# Values estimated by a neural network for real and hypothetical materials

a-Ge41Si23Se36 (at.%) was studied in ML-DFT (r2SCAN) (remark: a learned potential made the glass), where its static dielectric constant equals 15.0.